Values estimated by a neural network (not calculations)

TaAlSnO6 [P4_2nm] was studied in ML-hybrid DFT (HSE06), where its ε∞ equals 4.04.
Within ML-DFT (r2SCAN), InCuSeS [I2_12_12_1] is found to have a r2SCAN electronic dielectric constant of 10.2.
Ba3Rb2I8 [C2/m] was studied in ML-r2SCAN and r2SCAN+rVV10, where its ε∞ equals 2.85.
Rh3LuO6 [Ibam] was studied in ML-DFT (r2SCAN), where its r2SCAN electronic dielectric constant equals 9.1.
BeSnAsP [Cc] was studied in ML-r2SCANh, where its ε∞ equals 10.0.
PtSm2BaO5 [P4/mbm] was studied in ML-hybrid DFT (HSE06), where its ε∞ equals 4.78.
Within ML-hybrid DFT (HSE06), CaMgVO5H [P2_12_12_1] is found to have an ε∞ of 3.26.
RbBrO4 [Pnma] was studied in ML-hybrid DFT (HSE06), where its ε∞ equals 2.25.
GaNaH4 [I4_1/a] was studied in ML-DFT (r2SCAN), where its ε∞ equals 3.05.
Mo2Nd2O9 [Pbcn] was studied in ML-hybrid DFT (HSE06), where its ε∞ equals 3.98.
Ba5Sr5Ta4O20 [Cmc21] was studied in ML-hybrid DFT (HSE06), where its ε∞ equals 3.68.
Ba(OH)2·H2O [Pmc2_1] was studied in ML-r2SCAN and r2SCAN+rVV10, where its ε∞ equals 2.63.
Within ML-DFT (r2SCAN), Al3BiLa2O9 [P-3c1] is found to have a r2SCAN electronic dielectric constant of 4.77.
Within ML-hybrid DFT (HSE06), AuMo2O7F [P2/m] is found to have an ε∞ of 4.53.
HfCrCuSe4 [Imma] was studied in ML-r2SCANh, where its ε∞ equals 10.7.
Within ML-DFT (r2SCAN), TaLiN2 [I-42d] is found to have a r2SCAN electronic dielectric constant of 5.79.